Surrogate-model predictions

TaN (P-6m2), Sn migration by the vacancy mechanism, WC-type, on Ta's site, paired with a vacancy of Ta by ML-estimated r2SCAN => migration barrier 3.54 eV
zinc-blende BAs, interstitial Pd diffusion, 2+ charge state by ML-r2SCAN => migration barrier 1.43 eV